Machine-learning estimates, not calculations

[estimated DFT-HSE06] wurtzite GaN (P63mc), As on Ga's site next to Ta on Ga's site (remark: shallow levels aren't counted): transition level above valence band (+1/0) = 2.87 eV